Machine-learning estimates, not calculations

α-Al2O3 (R-3c), Ge on Al's site next to Sn on Al's site / ML-predicted HSE06 hybrid DFT / binding energy E<sub>b</sub> for (Ge<sub>Al</sub>–Sn<sub>Al</sub>)<sup>2+</sup> from Ge<sub>Al</sub><sup>+</sup> + Sn<sub>Al</sub><sup>+</sup> (> 0 is attractive) -0.45 eV
ZnTe, complex of substitutional Ti on the Zn site and a Te vacancy (TiZn–VTe) / ML-estimated HSE06 hybrid DFT / binding energy E<sub>b</sub> for p-type limit, E<sub>F</sub> = E<sub>v</sub> (> 0 is attractive) -0.86 eV
bixbyite In2O3 (Ia-3), Li on In's site next to Zn on In's site / estimated HSE06 hybrid DFT / binding energy E<sub>b</sub> for neutral pair from neutral constituents (> 0 is attractive) 1.39 eV
baddeleyite (ZrO<sub>2</sub>), complex of substitutional N on the O site and substitutional Sn on the Zr site (NO–SnZr) / ML-predicted HSE06 hybrid DFT / binding energy E<sub>b</sub> for (N<sub>O</sub>–Sn<sub>Zr</sub>)<sup>5+</sup> from N<sub>O</sub><sup>5+</sup> + Sn<sub>Zr</sub><sup>0</sup> (> 0 is attractive) 0.5 eV
Si, complex of a Mn substitutional and an interstitial Cr atom (Mn<sub>Si</sub>–Cr<sub>i</sub>) / surrogate HSE06 hybrid DFT / binding energy E<sub>b</sub> for neutral pair from neutral constituents (> 0 is attractive) 1.35 eV
C (Fd-3m, no. 227), diffusion of interstitial Cd, diamond-cubic, charge state +1 / ML-estimated r2SCAN meta-GGA / migration barrier 2.61 eV
wurtzite GaN (P63mc), Zn on Ga's site next to interstitial Co / ML-HSE06 hybrid DFT (remark: shallow levels aren't counted) / (0/+) defect level above the top of the valence band 1.97 eV
WS2 (P63/mmc), Pd migration by the interstitial mechanism, bulk 2H, charge +1 / estimated HSE06 hybrid DFT / migration barrier 0.65 eV